Machine-learning estimates, not calculations

- CuInS$_2$ (101) (I-42d) with an OsSb$_2$ (010) (Pnnm) overlayer: ML-r2SCAN+rVV10 ideal work of separation (W$_{sep}$) 0.91 J m⁻²
- NaRhO$_2$ (10-14) (R-3m) with a Sr$_3$GeO (010) (Pnma) overlayer: ML-r2SCAN+rVV10 ideal work of separation (W$_{sep}$) 1.11 J m⁻²
- NiAl (110)/scheelite-type HfGeO$_4$ (112): ML-r2SCAN+rVV10 (remark: this method failed a lab check: a work of adhesion's change between two substrates) separation work 1.66 J m⁻²
- Fm-3m Pb(100) on R-3c Fe2O3(0001): ML-r2SCAN+rVV10 (remark: this method failed a lab check: work of separation) ideal work of separation (W$_{sep}$) 1.19 J m⁻²
- Al$_3$Sc (111)/SiC (10−10) (4H type): ML-r2SCAN+rVV10 (remark: this method failed its lab check) separation work 2.98 J m⁻²
- Pm-3m SmRh(110) on I-4 Ni3P(110): ML-r2SCAN+rVV10 ideal work of separation (W$_{sep}$) 2.79 J m⁻²
- P6222 NbGe2(10-10) on Ia-3 Sc2O3(110): ML-r2SCAN+rVV10 (remark: this method failed a lab check: work of separation) ideal work of separation (W$_{sep}$) 1.97 J m⁻²
- Sr(001) on RuO2(110) (rutile structure): ML-r2SCAN+rVV10 (remark: this method has passed no lab check, and failed one on pairs that react) separation work 3.22 J m⁻²